Properties predicted by machine learning

With ML-r²SCAN+rVV10, we obtain for chalcopyrite CuBS2(101) on a trigonal MgI2(0001) substrate (remark: this method failed a lab check) a work of separation W_sep of 0.30 J m-2.
With ML-r²SCAN+rVV10, we obtain for tetragonal ThOS(001) on an antiferroelectric PbZrO3(001) substrate (remark: this method failed a lab check) a work of separation W_sep of 1.08 J m-2.
Calculations on polar orthorhombic ZrO2(110) on a cubic Li2Se(110) substrate with ML-r²SCAN+rVV10 (remark: this method failed a lab check) yield a work of separation W_sep of 1.22 J m-2.
Calculations on cubic ScPdSb(110) on a tetragonal CuGaSe2(101) substrate with ML-r²SCAN+rVV10 (remark: this method failed a lab check) yield a work of separation W_sep of 1.16 J m-2.
Calculations on hexagonal PdTe(10-10) on a tetragonal BaAu2O4(100) substrate with ML-r²SCAN+rVV10 (remark: this method failed a lab check) yield a work of separation W_sep of 1.55 J m-2.
Calculations on hexagonal Ti(0001) on a tetragonal PtS(100) substrate with ML-r²SCAN+rVV10 (remark: this method failed a lab check) yield a work of separation W_sep of 4.39 J m-2.
Calculations on hexagonal BN(0001) on a cubic YPd3(100) substrate, coincidence cell 3 with ML-r²SCAN+rVV10 (remark: this method failed a lab check) yield a work of separation W_sep of 0.73 J m-2.
With ML-r²SCAN+rVV10, we obtain for hexagonal WS2(0001) on a trigonal Mg3Sb2(0001) substrate (remark: this method failed a lab check) a work of separation W_sep of 0.43 J m-2.
With ML-r²SCAN+rVV10, we obtain for R-3m CdCl2(0001) on I-42d AgAlS2(101) (remark: this method failed a lab check) a work of separation W_sep of 0.19 J m-2.
With ML-r²SCAN+rVV10, we obtain for cubic ZrRu(100) on a rhombohedral YOF(0001) substrate (remark: this method failed a lab check) a work of separation W_sep of 0.79 J m-2.
Calculations on P63/mmc Re(0001) on P63/mmc MoTe2(0001) with ML-r²SCAN+rVV10 (remark: this method failed a lab check) yield a work of separation W_sep of 1.39 J m-2.
With ML-r²SCAN+rVV10, we obtain for rhombohedral Ge4As2Te7(0001) on a B3 AlSb(110) substrate (remark: this method failed a lab check) a work of separation W_sep of 0.29 J m-2.
With ML-r²SCAN+rVV10, we obtain for body-centered cubic W(111) on a cubic NiAl(110) substrate (remark: this method failed a lab check) a work of separation W_sep of 3.94 J m-2.
Calculations on tetragonal Ba2ZnN2(001) on a FeSi-type PdGa(100) substrate with ML-r²SCAN+rVV10 (remark: this method failed a lab check) yield a work of separation W_sep of 1.39 J m-2.
Calculations on Fm-3m NaCl(100) on Fm-3m LuS(100) with ML-r²SCAN+rVV10 (remark: this method failed a lab check) yield a work of separation W_sep of 0.49 J m-2.
With ML-r²SCAN+rVV10, we obtain for I41/amd ZrSiO4(110) on I-4 ZnAl2Te4(100) (remark: this method failed a lab check) a work of separation W_sep of 0.19 J m-2.
With ML-r²SCAN+rVV10, we obtain for cubic PbF2(110) on a hexagonal BN(0001) substrate (remark: this method failed a lab check) a work of separation W_sep of 0.30 J m-2.
With ML-r²SCAN+rVV10, we obtain for cubic ZrIr3(111) on a rhombohedral BaTiF6(11-20) substrate (remark: this method failed a lab check) a work of separation W_sep of 0.69 J m-2.
With ML-r²SCAN+rVV10, we obtain for cotunnite-type BaH2(100) on an orthorhombic perovskite BaTiO3(100) substrate (remark: this method failed a lab check) a work of separation W_sep of 1.63 J m-2.
Calculations on hexagonal HfB2(10-11) on a tetragonal PbF4(001) substrate with ML-r²SCAN+rVV10 (remark: this method failed a lab check) yield a work of separation W_sep of 4.47 J m-2.
With ML-r²SCAN+rVV10, we obtain for Fm-3m KF(100) on Fd-3m Ge(111), fit 2 (remark: this method failed a lab check) a work of separation W_sep of 0.32 J m-2.
Calculations on P-3m1 MgCl2(0001) on F-43m ScNiSb(110) with ML-r²SCAN+rVV10 (remark: this method failed a lab check) yield a work of separation W_sep of 0.21 J m-2.
Calculations on P4/mmm TiAl(110) on F-43m InP(110), fit 2 with ML-r²SCAN+rVV10 (remark: this method failed a lab check) yield a work of separation W_sep of 1.78 J m-2.
Calculations on monoclinic InTaO4(010) on a cubic BaS(100) substrate, coincidence cell 2 with ML-r²SCAN+rVV10 (remark: this method failed a lab check) yield a work of separation W_sep of 0.81 J m-2.
With ML-r²SCAN+rVV10, we obtain for trirutile-type MgTa2O6(100) on a hexagonal MoTe2(0001) substrate (remark: this method failed a lab check) a work of separation W_sep of 0.27 J m-2.
Calculations on hexagonal LaGa2(10-11) on a trigonal SiO2(01-11) substrate with ML-r²SCAN+rVV10 (remark: this method failed a lab check) yield a work of separation W_sep of 1.70 J m-2.
Calculations on cubic ZnS(110) on a tetragonal BaHI(001) substrate with ML-r²SCAN+rVV10 (remark: this method failed a lab check) yield a work of separation W_sep of 0.19 J m-2.
Calculations on cubic InAs(110) on an orthorhombic PdGe(101) substrate with ML-r²SCAN+rVV10 (remark: this method failed a lab check) yield a work of separation W_sep of 1.41 J m-2.
Calculations on orthorhombic PtO2(010) on a cubic BP(110) substrate with ML-r²SCAN+rVV10 (remark: this method failed a lab check) yield a work of separation W_sep of 3.62 J m-2.
With ML-r²SCAN+rVV10, we obtain for cubic TmMg(100) on a hexagonal TaB2(0001) substrate (remark: this method failed a lab check) a work of separation W_sep of 4.82 J m-2.
With ML-r²SCAN+rVV10, we obtain for rhombohedral KNdTe2(10-14) on a hexagonal BN(0001) substrate (remark: this method failed a lab check) a work of separation W_sep of 0.30 J m-2.
Calculations on tetragonal NbAs(001) on a rhombohedral Cs2O(10-14) substrate, coincidence cell 2 with ML-r²SCAN+rVV10 (remark: this method failed a lab check) yield a work of separation W_sep of 1.40 J m-2.